Rough figures, taken from calculations and perturbed at random

2H-MoS2, nearest-neighbor pair of O on the S site and a C atom occupying a S site
functional: approximate HSE06
remark: C_S–O_S(0) has its parts in two layers
binding energy (positive if they attract) (between neutral defects): -0.37 eV